Estimates, from a fitted model

ML-estimated band gap [eV]:
K₂InAgBr₆ | 2.59
BSbSe₂O | 2.00
Mn₃SiFe₂Se₈ | 0.99
MnSb4S7 | 1.31
Tl₀.₇₁In₀.₉Sn₀.₂₉Se₂ | 1.55
K2H6Pt0.96Pd0.04O6 | 2.66
NaSbS₃ | 2.05
F₂ | 6.13
C24H56BiCl9N4 | 3.37
CaYGe₄N₇ | 3.42
Eu₃Ga₀.₂Au₀.₈O₆ | 2.32
Rb₁.₈Cs₀.₂P₃Se₆ | 2.10
K₄Ge₃W₂O₁₁ | 2.24
KMgBi₀.₂₅Sb₀.₇₅ | 0.61
LiCaYO₃ | 6.37
Li₁.₈₅Cu₀.₁₅In₂GeSe₆ | 2.12
Ca₂Ga₀.₄Fe₀.₆IrO₆ | 0.66
Nd₀.₆Y₀.₄ScO₃ | 5.52
Sr0.05Pb0.95S | 0.56
LaBiTeSeO | 0.25
CsSn₀.₅₁Ge₀.₄₉Br₃ | 1.97
KCdBr₃ | 4.05
Cs3SmAs2S8 | 2.35
C2/c Cu₃LiHf₂O₆ | 3.45
Cd3As1.41P0.59 | 0.18
P₂O₀.₀₄Se₂.₉₆ | 2.35
Al₀.₀₁₉In₀.₀₀₁Ga₀.₀₂Sn₀.₉₉Se | 0.86
Y₁.₃La₀.₇Se₃ | 1.66
Ca₄ZrN₄ | 2.07
Ba₃YRhSe₆ | 1.19
Rb₂SeBr₆ | 2.05
LiBi(MoO₄)₂ | 2.92